Surrogate-model predictions

Calculations on Ti₃Al(202̄1) with a TaAs₂(101̄) overlayer with ML-r2SCAN+rVV10 yield a work of separation per unit area of 3.36 J/m^2. With ML-r2SCAN+rVV10, we obtain for P63/mmc V2AlC(0001) on R-3m KPrO2(10-14) (remark: this method failed a lab check: work of separation) a work of separation per unit area of 0.95 J/m^2. With ML-r2SCAN+rVV10, we obtain for LiPd(0001) with a NdGa₂(0001) overlayer a work of separation per unit area of 3.15 J/m^2. With ML-r2SCAN+rVV10, we obtain for Pnma Ir2Si(001) on P63/mmc AlTi4N3(0001) a work of separation per unit area of 5.55 J/m^2. With ML-r2SCAN+rVV10, we obtain for Al(100) with a PdHg(110) overlayer a work of separation per unit area of 2.35 J/m^2. With ML-r2SCAN+rVV10, we obtain for the interface between Al(111) and LaInO₃(001) (orthorhombic perovskite structure) (remark: this method failed a lab check: a work of adhesion's change between two substrates) an interface separation energy of 1.73 J/m^2. Calculations on the interface between Mg(0001) and MgB₂(101̄1) (aluminium diboride structure) with ML-r2SCAN+rVV10 (remark: this method has passed no lab check, and failed one on pairs that react) yield an interface separation energy of 1.84 J/m^2. With ML-r2SCAN+rVV10, we obtain for TiCoSb(110) with a Li(110) overlayer (remark: this method failed a lab check: work of separation) a work of separation per unit area of 1.88 J/m^2. With ML-r2SCAN+rVV10, we obtain for Pm-3m FeNi3(111) on Im-3m Li(110) a work of separation per unit area of 2.27 J/m^2. With ML-r2SCAN+rVV10, we obtain for BaZrO₃(100) with a PrHg(100) overlayer (remark: this method failed a lab check: work of separation) a work of separation per unit area of 1.71 J/m^2. Calculations on P-4m2 AlInAs2(100) [zincblende (110)] on Fd-3m ZnRh2O4(110) with ML-r2SCAN+rVV10 yield a work of separation per unit area of 3.29 J/m^2. With ML-r2SCAN+rVV10, we obtain for Cu(110) with a TbHg(111) overlayer a work of separation per unit area of 2.68 J/m^2. With ML-r2SCAN+rVV10, we obtain for InAs(111)A with a Sb₂Te(0001) overlayer (remark: this method failed a lab check: work of separation) a work of separation per unit area of 0.41 J/m^2. Calculations on HoNiSb(110) with a Co₂AlSi₂(011̄1) overlayer with ML-r2SCAN+rVV10 (remark: this method failed a lab check: work of separation) yield a work of separation per unit area of 2.23 J/m^2. Calculations on Na(110) with a CoSi(110) overlayer with ML-r2SCAN+rVV10 yield a work of separation per unit area of 1.52 J/m^2. With ML-r2SCAN+rVV10, we obtain for Fddd Sc2S3(001) on R-3m KLuS2(10-11) a work of separation per unit area of 0.49 J/m^2. Calculations on CoPt(101) with a Mg(0001) overlayer with ML-r2SCAN+rVV10 yield a work of separation per unit area of 3.03 J/m^2. With ML-r2SCAN+rVV10, we obtain for F-43m ScPtSb(110) on F-43m GaN(110) a work of separation per unit area of 2 J/m^2. With ML-r2SCAN+rVV10, we obtain for ZrTe(101̄0) with a LuMg(110) overlayer a work of separation per unit area of 1.61 J/m^2. With ML-r2SCAN+rVV10, we obtain for Mo₅Ge₃(101) with a Cu₂GeTe₃(121) overlayer a work of separation per unit area of 2.46 J/m^2. With ML-r2SCAN+rVV10, we obtain for Y(0001) on Pd2Si(0001) (Fe2P structure) (remark: this method has passed no lab check, and failed one on pairs that react) an interface separation energy of 3.52 J/m^2. Calculations on ThSe₂(100) with a PbSe(100) overlayer with ML-r2SCAN+rVV10 yield a work of separation per unit area of 0.26 J/m^2. With ML-r2SCAN+rVV10, we obtain for V₃Ge(111) with a Zr₂InN(0001) overlayer a work of separation per unit area of 4.09 J/m^2. With ML-r2SCAN+rVV10, we obtain for Mg₂Si(110) with a Cu₂GeSe₃(010) overlayer a work of separation per unit area of 1.29 J/m^2. With ML-r2SCAN+rVV10, we obtain for TiTe₂(0001) with a DyH₂(111) overlayer a work of separation per unit area of 1.37 J/m^2. With ML-r2SCAN+rVV10, we obtain for I4/mcm Fe2B(001) on R-3c InF3(10-11) (remark: this method failed a lab check: work of separation) a work of separation per unit area of 1.53 J/m^2. With ML-r2SCAN+rVV10, we obtain for BaZrO₃(110) with a LiB₃O₅(100) overlayer a work of separation per unit area of 1.5 J/m^2. Calculations on CrSi₂(101̄0) with a VB(010) overlayer with ML-r2SCAN+rVV10 (remark: this method failed a lab check: work of separation) yield a work of separation per unit area of 4.82 J/m^2. Calculations on HfMo₂(100) with a TaSb₂(101̄) overlayer with ML-r2SCAN+rVV10 yield a work of separation per unit area of 2.97 J/m^2. Calculations on MgF₂(100) with an YVO₄(110) overlayer with ML-r2SCAN+rVV10 yield a work of separation per unit area of 0.84 J/m^2. Calculations on the interface between La(001) and NaTaO₃(001) (orthorhombic perovskite structure) with ML-r2SCAN+rVV10 (remark: this method failed a lab check: a work of adhesion's change between two substrates) yield an interface separation energy of 1.4 J/m^2. Calculations on cubic GeTe(100) with a CuS₂(110) overlayer with ML-r2SCAN+rVV10 (remark: this method failed a lab check: work of separation) yield a work of separation per unit area of 0.54 J/m^2.